Output of a DFT surrogate for known or invented materials (not first-principles results)

## (10-1)-oriented intermetallic LaPt₂Sn₂ surface (P2₁/m)
an ML model of the study of adsorption in HSE06 (starting from r2SCAN's structures) results
adsorption energy of NH3 by HSE06: -0.86 eV

## NaBH4 (Pnma)
ML-r2SCAN results
hole mass: 3.04 m_e

## Mn₃Si₆O₁₆ (P1)
ML-r2SCAN+U results
estimated band gap: 1.09 eV

## B4N (R-3m), interstitial H
ML-r2SCAN with HSE06 band edges results
remark: further charges may be stable
transition level above valence band (+1/0): 2.50 eV

## ZnAl₂GeN₄ (I-42m)
ML-r2SCAN+rVV10, quasi-harmonic to first order results
mean linear thermal expansion at 300 K by r2SCAN: 3.6 10⁻⁶/K

## (101)-oriented intermetallic ScRhSn surface (Pnma)
ML-RPBE results
adsorption energy of H by RPBE: -0.52 eV

## (010)-oriented intermetallic CaMg₁₄Al surface (Amm2)
ML-r2SCAN results
work function: 3.56 eV

## dysprosium palladium silicide DyPdSi (Pnma), (101) surface
ML-r2SCAN results
adsorption energy of CO by r2SCAN: -1.58 eV

## calcium hafnium selenide CaHfSe₃ (Pnma)
ML-r2SCAN results
hole mass: 0.53 m_e

## bismuth indium aluminum selenide BiInAl₂Se₆ (C2/c)
ML-r2SCAN+rVV10 results
hole mass: 1.16 m_e

## AlSb/Cd0.375Mg0.625S0.3125Se0.6875 on GaSb(110)
ML-HSE06 + SOC results
remark: this method failed a lab check
hole barrier from the first layer into the second: 1.87 eV

## Tl(0001) on LaB6(111) (calcium hexaboride structure)
ML-r2SCAN+rVV10 results
remark: this method failed a lab check
work of separation: 0.82 J/m²

## SrGe₂ on ZnO(10-10)
ML-r2SCAN results
interface energy: -1.25 J/m²

## Li₂SiO₃(100) (lithium metasilicate type) covered by Mo(110)
ML-r2SCAN+rVV10 results
remark: this method failed a lab check
work of separation: 0.68 J/m²

## interface of SrZrₓSn₁₋ₓO₃ (x = 0.25) with CaₓPb₁₋ₓSnO₃ (x = 0.5) on a (001) Ba₀.₅Ca₀.₅Hf₀.₇₅Ge₀.₂₅O₃ substrate
an ML model of a dielectric-dependent hybrid + SOC results
remark: this method failed a lab check
electron barrier from the first layer into the second: -0.89 eV

## C₅H₄N₂O₅Pb (P2₁/c)
ML-DD-r2SCANH with spin-orbit coupling results
estimated band gap: 5.07 eV